Properties predicted by machine learning for possibly hypothetical materials (not first-principles results).

When B11PSi2 [Cmc2_1] is calculated with ML-DFT-r2SCAN, the bulk elastic modulus is 186 GPa.